| compound | space group | case | theory | remark | result |
|---|---|---|---|---|---|
| Ti3PdIn4 | P4/mmm | - | ML-r2SCAN | - | θD 328 K |
| Ta3Pt2N | P4132 | - | ML-r2SCAN | - | ε2^inter(2 eV) 25.6 |
| Ca4VBi5 | P4/mmm | - | ML-r2SCAN | - | reflectivity at the dip 39.3 % |
| BaY3Al2 | Pmma | - | ML-r2SCAN | - | universal anisotropy index A^U 0.38 |
| La3Zn14In5SiAg | Amm2 | - | ML-r2SCAN | - | product of resistivity and electron mean free path along the most favourable axis 19.4 ×10⁻¹⁶ Ω m² |
| Ba2ZrO4 | I4/mmm | - | ML-r2SCAN shifted to the HSE06 gap | - | birefringence at 589 nm 0.039 |
| Ca6MgGa2Sn9Au3 | P63mc | - | ML-r2SCAN | - | elastic stiffness constant C33 80 GPa |
| SrAcGaTiO6 | F-43m | - | ML-r2SCAN + spin-orbit coupling | - | valence-band spin splitting Δv 0.01 meV |
| Ce(SO4)2 | C2/m | - | ML-r2SCAN+rVV10 | - | vibrational free energy at 1000 K -175 meV per atom |
| Pd2MgS6 | P-31m | - | ML-r2SCAN | - | shear wave velocity 2.43 km/s |
| GaAlO3 | R32 | As on Ga's site | ML-HSE06 | further charges may be stable | Ec − ε(+/0) 2.60 eV |
| Ba3Co2F12 | Pnnm | Co_i defect | ML-r2SCAN with HSE06 band edges | further charges may be stable | Ec − ε(+/0) 1.30 eV |